Surrogate-model predictions

* LaCu$_{2}$(10$\bar{1}$0) with an Au(111) overlayer: ML-estimated r2SCAN+rVV10 work of separation 2.79 J/m²
* Cu$_{6}$Sn$_{5}$(100) with an YPt$_{3}$(110) overlayer: ML-estimated r2SCAN+rVV10 work of separation 3.33 J/m²
* InP(111)A with a ScSi(010) overlayer: ML-estimated r2SCAN+rVV10 (remark: this method failed a lab check: work of separation) work of separation 1.55 J/m²
* In$_{2}$Ge$_{2}$O$_{7}$(111) with an Ag$_{3}$Sn(001) overlayer: ML-estimated r2SCAN+rVV10 (remark: this method failed a lab check: work of separation) work of separation 1.01 J/m²
* KBiS$_{2}$(11$\bar{2}$0) with a Ta(110) overlayer: ML-estimated r2SCAN+rVV10 (remark: this method failed a lab check: work of separation) work of separation 2.49 J/m²
* Cr(111) with a ZrMo$_{2}$(111) overlayer: ML-estimated r2SCAN+rVV10 work of separation 4.49 J/m²
* Si$_{2}$N$_{2}$O(100) with a Pm(0001) overlayer: ML-estimated r2SCAN+rVV10 (remark: this method failed a lab check: work of separation) work of separation 3.17 J/m²
* I4/mmm Gd2BiO2(001) on I41/amd WB(001): ML-estimated r2SCAN+rVV10 work of separation 2.95 J/m²